To the reader: each result here is what a machine-learned model estimates the named functional would give, not a calculation or measurement. Some random noise has been added.

Surrogate r2SCAN best-site segregation energy (interface minus semiconductor interior) for one Li atom in an interstitial position sitting between the Pt₂Sn₃ film and the silicon (110) surface (remark: an idealized interface): -0.85 eV.
Turning to one H atom in an interstitial position at the interface that silicon (001) forms with amorphous Sc₀.₆La₀.₄O₁.₅ (remark: an idealized interface; a learned potential made the glass), the surrogate r2SCAN segregation energy per atom (most stable interface position minus a position inside the semiconductor) amounts to -1.6 eV.
The trap binding energy (last interstitial only, all species neutral, positive if trapped) that surrogate HSE06 assigns to silicon-I containing vanadium at an interstitial site attached to a vacancy with three B on neighbouring lattice sites is about 3.9 eV.
With exchange and correlation described by surrogate r2SCAN, the dopant segregation energy (positive if the dopant prefers the semiconductor interior to every interface site) for an extra Mn atom between lattice sites at the junction of iridium (fcc) and SiGe (110) (remark: an idealized interface) is about -2.19 eV.
Surrogate HSE06 predicts the pair binding energy for neutral defects (positive means attraction) for the (N_i + V_B) complex in h-BN to be about 6.07 eV.
Here the binding energy of the added interstitial for one Ni atom in an interstitial position added to a cluster of two S substituted next to a vacancy in germanium (remark: all defects neutral) is given by surrogate HSE06 as 2.4 eV.
With surrogate HSE06, the binding energy Eb (energy cost of separating the pair) for neutral defects for the F_Ge–N_i complex in germanium (Ge) is about 2.36 eV.
Surrogate r2SCAN interface segregation energy (referenced to the dopant inside the semiconductor, negative if the best interface site attracts it) for the Au interstitial at the germanium (001) face beneath a layer of amorphous Lu₀.₈Nb₀.₂O₁.₇ (remark: an idealized interface; a learned potential made the glass): about -0.8 eV.
[surrogate r2SCAN+rVV10] The film-substrate work of separation (including relaxation, with the impurity remaining on the surface where it is more stable) for copper (001) on tantalum monoboride (111) (CrB type) with C at a dose of 1.2e15 cm^-2 between them (remark: this method has passed no lab check, and failed one on pairs that react) is about 2.2 J/m2.
The surrogate r2SCAN number for the relaxed work of separation (cost per unit area of detaching the film, with the impurity on the more favourable face) of the nickel (111)/N-terminated ditantalum nitride (11-21) (ε-Fe2N type) junction incorporating 2.9 atoms/nm² of N (remark: not checked against measurements) is 2.38 J/m2.
